Machine-learning estimates, not calculations

| Crystal | Space group | System | Method | Result |
|---|---|---|---|---|
| InGaZnO4 | P2/m | nearest-neighbour configuration of Ta at a site normally held by Ga and a single Y atom replacing In, an ordered alloy | ML-estimated HSE06 | binding energy (positive if they attract) (Fermi level at the conduction band's bottom) 0.14 eV |
| monoclinic HfO2 | - | W substituting for Hf beside a W atom occupying a Hf site | estimated HSE06 | E_B (neutral) 0.17 eV |
| 4H-SiC | - | F occupying one Si site with the Be_Si substitutional defect as its nearest neighbour | ML-HSE06 | binding energy (positive if they attract) (Be_Si(-2) + F_Si(+1) → Be_Si–F_Si(-1)) 1.64 eV |
| HfZrO4 | Pc | F on O's site next to interstitial N, an ordered alloy | ML-HSE06 | binding energy associated with F_O(+1) + N_i(+3) → F_O–N_i(+4) -0.17 eV |